Predictions of a model fitted to DFT for possibly hypothetical materials (not first-principles results):

LiAgPd2Cl6 in No. 146 | ML-DFT-r2SCAN | valence-band hole effective mass: 3.8 m0
Ba3Al4FeO10 in No. 61 | ML-DFT-r2SCAN | valence-band hole effective mass: 44 m0